Surrogate-model predictions

* monoclinic gallium sesquioxide, complex formed by Ta on the Ga site and Li on the Ga site: ML-HSE06 hybrid DFT (remark: shallow levels aren't counted) (+/2+) charge transition level above the VBM 0.58 eV
* indium gallium zinc oxide (P2/m), complex formed by Sr on the Zn site and Al on the Zn site, an ordered alloy: ML-HSE06 hybrid DFT binding energy Eb (Fermi level in the middle of the gap, energy released on pairing) 0.09 eV
* 2H-moly disulfide, complex formed by a S vacancy and N on the S site: ML-HSE06 hybrid DFT binding energy Eb (N(S)^0 + V(S)^0 ⇌ (N(S)-V(S))^0, energy released on pairing) 0.51 eV
* α-aluminum(III) oxide (R-3c), complex formed by Te on the O site and F on the O site: ML-predicted HSE06 hybrid DFT binding energy Eb (F(O)^- + Te(O)^0 + 2 e⁻ ⇌ (F(O)-Te(O))^3-, energy released on pairing) 1.39 eV
* ordered Hf0.5Zr0.5O2 (Pc), complex formed by Si on the Hf site and Mn on the Hf site, an ordered alloy: estimated HSE06 hybrid DFT (remark: shallow levels aren't counted) (-/0) charge transition level above the VBM 1.94 eV
* ZrSiO4 (I41/amd), W on Si's site next to interstitial Cr: ML-predicted HSE06 hybrid DFT binding energy Eb (W(Si)^2+ + Cr(i)^3+ ⇌ (W(Si)-Cr(i))^5+, energy released on pairing) -1.77 eV
* 4H-carborundum, complex formed by the N interstitial and Al on the Si site: ML-predicted HSE06 hybrid DFT binding energy Eb (Al(Si)^- + N(i)^- ⇌ (Al(Si)-N(i))^2-, energy released on pairing) -0.31 eV
* gallium monophosphide, complex formed by Si on the Ga site and Li on the Ga site: estimated HSE06 hybrid DFT binding energy Eb (neutral defects, energy released on pairing) 2.63 eV